Estimates, from a fitted model

# ML-estimated bulk modulus [GPa]; ML-estimated melting point T_m [K]
MnV3O9 = 69 1200
CeSeF = 86 2000
Sm2Hf2O7 = 175 2600
TiIrO4 (P213, no. 198) = 259 1700
SrPO3 = 68 1600
Rb2V3Zn2H3O12 (P21/c, no. 14) = 36.4 940
BaNiSe2 (P4/nmm, no. 129) = 41.4 1500
V3O = 220 2000
Tm3GaC = 95 1900
Sr4Mo2H4SeO13 = 56 1100
Co2Ni = 191 1700
P-3m1 Sr(InSi)2 = 55 1000
Fe0.9Zr0.1Si = 191 1600
NbIr2 = 313 2600
ErMoGe = 120 2000
Mn2Ir = 167 1900